Surrogate-model predictions

L10 MnPt(001) on a cubic Cu3TaS4(100) substrate was studied in ML-estimated r2SCAN+rVV10 (remark: this method failed a lab check: work of separation), where its work of separation equals 1.66 J m⁻². Within ML-estimated r2SCAN+rVV10, Pm-3m BaNbO3(100) on P63/mmc Cr2AlC(10-10) is found to have a work of separation of 1.83 J m⁻². cubic TiC(100) on a hexagonal Mg(0001) substrate was studied in ML-estimated r2SCAN+rVV10, where its work of separation equals 1.74 J m⁻². Within ML-estimated r2SCAN+rVV10, tetragonal Hf5Te4(110) on a B2 TbMg(100) substrate is found to have a work of separation of 1.85 J m⁻². Fm-3m Cu(110) on P63/m Ti3Se4(11-20) was studied in ML-estimated r2SCAN+rVV10, where its work of separation equals 1.13 J m⁻². Within ML-estimated r2SCAN+rVV10, P63/m Ti3Se4(10-10) on Fm-3m K2SnCl6(110) (remark: this method failed a lab check: work of separation) is found to have a work of separation of 1.31 J m⁻². Within ML-estimated r2SCAN+rVV10, C40 NbGe2(10-11) on a tetragonal MoO2(100) substrate is found to have a work of separation of 1.4 J m⁻². orthorhombic Ni2Ge(001) on a rhombohedral RbNdS2(10-14) substrate was studied in ML-estimated r2SCAN+rVV10 (remark: this method failed a lab check: work of separation), where its work of separation equals 1.19 J m⁻². Within ML-estimated r2SCAN+rVV10, rhombohedral MoB2(01-12) on an enargite Cu3AsS4(010) substrate (remark: this method failed a lab check: work of separation) is found to have a work of separation of 2.51 J m⁻². P-3m1 Sb2Te(0001) on Pm-3n Nb3Pt(111) was studied in ML-estimated r2SCAN+rVV10, where its work of separation equals 2.88 J m⁻². Within ML-estimated r2SCAN+rVV10, kesterite Cu2ZnGeTe4(100) on a cubic CaSe(100) substrate is found to have a work of separation of 0.27 J m⁻². Within ML-estimated r2SCAN+rVV10, orthorhombic W2C(010) on a hexagonal Nb2AlC(0001) substrate is found to have a work of separation of 5.51 J m⁻². Within ML-estimated r2SCAN+rVV10, orthorhombic MoO3(100) on a half-Heusler NbFeSb(100) substrate is found to have a work of separation of 2.1 J m⁻². P-62m Pt2Ge(10-11) on I41md TaAs(001) was studied in ML-estimated r2SCAN+rVV10, where its work of separation equals 4.09 J m⁻². cubic PtAl(110) on an α-MoGe2(001) substrate was studied in ML-estimated r2SCAN+rVV10, where its work of separation equals 2.83 J m⁻². Within ML-estimated r2SCAN+rVV10, orthorhombic PdSe2(001) on a rhombohedral NaHF2(01-12) substrate is found to have a work of separation of 0.18 J m⁻². Within ML-estimated r2SCAN+rVV10, cubic LuMg(110) on an orthorhombic Zr3AlN(021) substrate is found to have a work of separation of 3.08 J m⁻². I-43d Cu15Si4(110) on Fm-3m RbBr(110) was studied in ML-estimated r2SCAN+rVV10 (remark: this method failed a lab check: work of separation), where its work of separation equals 0.62 J m⁻². perovskite Ti3AlN(100) on a hexagonal Hf(10-11) substrate was studied in ML-estimated r2SCAN+rVV10, where its work of separation equals 3.77 J m⁻². Ir(001) on 4H-structured SiC(11−20) was studied in ML-estimated r2SCAN+rVV10 (remark: this method failed its lab check), where its work of separation equals 4.17 J m⁻². cubic HfRu(110) on a hexagonal Ni3N(0001) substrate was studied in ML-estimated r2SCAN+rVV10, where its work of separation equals 4.83 J m⁻². Within ML-estimated r2SCAN+rVV10, tetragonal NdOBr(001) on a fluorite ThO2(110) substrate is found to have a work of separation of 0.38 J m⁻². Pmn21 Cu2CdSiSe4(110) on P21/c Ba3As14(010) was studied in ML-estimated r2SCAN+rVV10, where its work of separation equals 0.56 J m⁻². hexagonal Co(0001) on a fluorite-type PtIn2(111) substrate was studied in ML-estimated r2SCAN+rVV10, where its work of separation equals 2.09 J m⁻². Within ML-estimated r2SCAN+rVV10, cubic Cs2GeF6(111) on an antifluorite Li2O(111) substrate is found to have a work of separation of 0.42 J m⁻². cubic Fe(100) on an AlB2-type YSi2(11-20) substrate was studied in ML-estimated r2SCAN+rVV10, where its work of separation equals 3.5 J m⁻². body-centered tetragonal In(101) on a bcc Na(111) substrate was studied in ML-estimated r2SCAN+rVV10, where its work of separation equals 0.99 J m⁻². Pm-3m Ba3SnO(110) on Fm-3m ScB12(110) was studied in ML-estimated r2SCAN+rVV10, where its work of separation equals 1.88 J m⁻². Within ML-estimated r2SCAN+rVV10, tetragonal Ti5Si4(101) on an orthorhombic RuSb2(101) substrate (remark: this method failed a lab check: work of separation) is found to have a work of separation of 2.76 J m⁻². Within ML-estimated r2SCAN+rVV10, trigonal Ta2C(01-11) on a hexagonal WSe2(0001) substrate (remark: this method failed a lab check: work of separation) is found to have a work of separation of 1.01 J m⁻². cubic FeCo(110) on a cubic SrPd2(100) substrate was studied in ML-estimated r2SCAN+rVV10, where its work of separation equals 2.59 J m⁻². cubic Laves phase YPt2(111) on a rhombohedral Y2C(0001) substrate was studied in ML-estimated r2SCAN+rVV10, where its work of separation equals 3.49 J m⁻².